Calculated results with some random noise added

Within approximate HSE06, Sn on the C sublattice paired with one N atom in place of a host C atom at nearest-neighbour distance in C [Fd-3m] is found to have a binding energy with the Fermi level at mid-gap of 1.6 eV.
Within approximate HSE06, C on the O sublattice directly beside Y on the Al sublattice in α-Al2O3 [R-3c] is found to have a binding energy of the 0 complex of 0.1 eV.
A nearest-neighbor pair of a vacant O site and a missing Hf atom in hafnon, HfSiO4 was studied in approximate HSE06 (remark: v_Hf(-4) may not be converged), where its binding energy of the complex formed via v_Hf(-4) + v_O(+2) → v_Hf–v_O(-2) equals 3.87 eV.
Within approximate HSE06, one H atom in an interstitial position and a single H interstitial on neighbouring sites in wurtzite GaN is found to have a pair binding energy (H_i(+1) + H_i(+1) → H_i–H_i(+2)) of -0.15 eV.
Within approximate HSE06, a single N atom replacing O as a nearest neighbour of the N_O substitutional defect in polar orthorhombic HfO2 is found to have a neutral binding energy of 1.5 eV.
Within approximate HSE06, a vacancy on the As site next to a H_i interstitial in c-BAs (remark: v_As–H_i(0) can rearrange into a lower defect; v_As–H_i can rearrange into a lower defect; v_As(0) can rearrange into a lower defect) is found to have a binding energy for all-neutral constituents of 4.14 eV.
Within approximate HSE06, a complex of Ti substituting for Hf and a H atom at an interstitial site in Hf0.5Zr0.5O2 in hafnia's polar orthorhombic form, with Hf and Zr in alternate (001) planes is found to have a binding energy associated with Ti_Hf(0) + H_i(+1) → Ti_Hf–H_i(+1) of -0.04 eV.
A single Na atom replacing Ca as a nearest neighbour of Y on the Ca sublattice in cubic CaF2 was studied in approximate HSE06, where its energy gain upon Na_Ca(-1) + Y_Ca(+1) → Na_Ca–Y_Ca(0) equals 0.37 eV.